Estimated by a model fitted to DFT

formula; theory; remark; work of separation [J/m²]
Fm-3m La(111) on P213 RhSi(100); ML-r2SCAN+rVV10; -; 3.02
Ba2HfS4(001) [I4/mmm] with a P2O5(100) [Pnma] overlayer; ML-r2SCAN+rVV10; -; 0.34
LaRu2(111) [Fd-3m] with a PtSe2(0001) [P-3m1] overlayer; ML-r2SCAN+rVV10; -; 1.71
BAs(110) [F-43m] with a P2O5(100) [Pnma] overlayer; ML-r2SCAN+rVV10; -; 0.44
BaB2Se6(001) [Cmce] with a CsPbCl3(100) [Pm-3m] overlayer; ML-r2SCAN+rVV10; -; 0.31
NbSi2(10-10) [P6222] with a ScAl3(110) [Pm-3m] overlayer; ML-r2SCAN+rVV10; -; 2.65
P4/mmm CoPt(001) on Fd-3m Si(110); ML-r2SCAN+rVV10; this method failed a lab check: work of separation; 4.69
RbHoSe2(10-14) [R-3m] with a HgCdTe2(112) [P-4m2] [zincblende (110)] overlayer; ML-r2SCAN+rVV10; -; 0.37
P63/mmc Zr(0001) on Pm-3n V3Sn(111); ML-r2SCAN+rVV10; -; 4.03
GaSe(0001) [P63/mmc] with a PdTe(10-10) [P63/mmc] overlayer; ML-r2SCAN+rVV10; this method failed a lab check: work of separation; 0.26
Na(110) [Im-3m] with a Ti3AlN(110) [Pm-3m] overlayer; ML-r2SCAN+rVV10; -; 1.13
Ti2C(111) [Fd-3m] with a Pd(100) [Fm-3m] overlayer; ML-r2SCAN+rVV10; -; 5.66
B6O(01-12) [R-3m] with a Cu2WS4(001) [I-42m] overlayer; ML-r2SCAN+rVV10; -; 1.26
Pb(111) [Fm-3m] with a HfTe2(0001) [P-3m1] overlayer; ML-r2SCAN+rVV10; -; 0.49
Mn2Au(110) [I4/mmm] with a BaNbO3(100) [Pm-3m] overlayer; ML-r2SCAN+rVV10; -; 1.64
AlSb(111)A [F-43m] with a Na2S(111) [Fm-3m] overlayer; ML-r2SCAN+rVV10; -; 0.88